Estimates, from a fitted model

For each compound: ML-estimated volume per atom V₀ [Å³]; ML-estimated enthalpy of formation [eV atom⁻¹]; ML-estimated compression modulus [GPa]; ML-estimated tensile modulus [GPa]
Sr5Er8Zn4O21 | 13.24 -3.29 135 173
Pb0.9Ag0.1Se | 28.0 -0.47 48.7 53
H9Se2C6N2Br | 12.29 -0.03 11.3 13.9
Sr3MnH12S2O17 | 10.31 -1.71 42.9 45.0
Sn2Mg2Ca | 26.4 -0.47 40.8 60
TbSeS | 22.1 -1.89 76 98
trigonal Cu2MgSO12 (P-31m) | 15.10 -0.82 22.0 37.2
Cd2K2C6Se6S3N6 | 23.8 -0.02 12.6 15.7
V4LaRbO12 | 15.03 -2.65 56 59
Ag3Rb3As2 | 30.0 -0.36 21.5 25.1
B0.3Zr0.7 | 17.35 -0.51 127 175
ordered F4Li0.5Na0.5Sc | 11.86 -3.89 65 84
KH2SNO3 | 12.55 -1.24 21.7 27.3
Mn2Li4Rb2O5 | 13.47 -1.93 57 67
trigonal Y0.99Sc0.01H2.9 (P-3c1) | 9.66 -0.64 80 125
OsCs2BaC6N6 | 21.2 -0.37 30.7 31.6
CaNa4Sb6O18 | 12.36 -1.93 123 164
MnNaH2OF4 | 10.79 -2.27 36.1 50
Sm6P17Pd6 | 18.43 -0.96 117 143
C6O5SeN2S2 | 16.79 -0.27 10.5 13.6
monoclinic W3CoN3O2 (P21/c) | 10.59 -0.87 275 310
ZrK2Te3 | 36.5 -1.19 17.5 25.5
HfS1.88O0.12 | 21.8 -1.86 39.4 68
Sm2SrTe4 | 34.9 -1.72 39.7 51